Estimates for ideal, clean interfaces

When tetragonal iron platinum (101) on a hexagonal sodium peroxide (101̄0) substrate is calculated with ML-estimated r²SCAN+rVV10 (remark: this method failed a lab check: work of separation), the ideal work of separation (W_sep) is 1.56 J m-2.